1. CaFe2Si4S12 in C2, monoclinic, at 300 K: ML-r2SCAN+U lattice contribution to thermal conductivity in the isotopically pure limit 1.6 W/(m K)
2. In0.25Ga0.75As0.375P0.625/Al0.375Ga0.625As0.0625P0.9375 heterojunction, (001) orientation, at the in-plane lattice constant of AlP: ML-HSE06 + SOC (remark: this method failed a lab check) conduction-band edge of the second layer above that of the first layer -0.1 eV
3. amorphous 44.7SiO2-37.6ZrO2-17.6La2O3 (mol%): ML-r2SCAN (remark: a learned potential made the glass) ε(0) 15
4. β-Al0.25In0.5Ga1.25O3/β-Lu1.25Sc0.5Ga0.25O3 heterojunction, (−201) orientation, at the in-plane lattice constant of β-Al0.75Ga1.25O3: an ML model of a dielectric-dependent hybrid + SOC (remark: this method failed a lab check) valence-band edge of the first layer above that of the second layer -0.3 eV